Values estimated by a neural network for materials that may not exist

ML-r2SCAN meta-GGA run on Ag host with I solute at T = 400 K finished: segregation free energy at grain boundaries (ΔF_seg) = -0.70 eV
ML-r2SCAN meta-GGA run on GdBi4O8 (R3m, rhombohedral) finished: enthalpy of formation = -1.60 eV/atom
ML-r2SCAN meta-GGA run on Sr2CaTeO6 (C2/m, monoclinic) finished: hole effective mass = 3.21 m₀
ML-r²SCAN, from the Fermi surface run on KGa3F9 (P6/mmm, hexagonal) finished: mean plasma frequency = 2.95 eV
ML-r2SCAN meta-GGA run on Sr5Hf3Si2O15 (Pnma, orthorhombic) (remark: without LO-TO splitting) finished: top zone-centre optical mode = 1001 cm⁻¹
ML-r2SCAN meta-GGA run on V/InGaAs2(110) interface finished: γ_int = 0.23 J/m^2
ML-r2SCAN meta-GGA run on Li2ErHf3P4N2 (Pm, monoclinic) finished: shear modulus = 64 GPa
ML-r2SCAN meta-GGA run on Mn (I-43m, cubic), dilute Cd impurity finished: heat of solution with respect to the pure elemental solute = 0.32 eV
ML-r²SCAN+rVV10 run on amorphous Mo44Ca51H5 at 2.577 g/cm³ (remark: a learned potential made the glass) finished: Young modulus = 47.3 GPa
ML-r²SCAN+rVV10 with HSE06 band edges run on InGaZnO4(11-20) [R3m]/CuGaS2(101) [I-42d] finished: valence band step from the substrate to the film = -1.89 eV
ML-r²SCAN+U run on NiAl2O5 (Cm) finished: hole effective mass = 3.5 m₀
ML-HSE06 + spin-orbit coupling run on Al0.0625Ga0.9375As0.5625Sb0.4375/In0.1875Al0.8125As0.8125Sb0.1875, coherently strained to (001)-oriented GaAs (remark: this method failed a lab check) finished: valence band step from the second layer to the first layer = 0.60 eV